Compound	Symmetry	System	Method	Result
BaAl2Te2Se2	Cccm	Ba migration by the vacancy mechanism, charge: 2, path: the easiest	ML-r²SCAN on a learned potential's paths	diffusion barrier 1.13 eV
Sn<sub>3</sub>Hg<sub>3</sub>Dy<sub>2</sub>	No. 47	-	ML-PBEsol	intrinsic resistivity at 300 K 22.4 μΩ·cm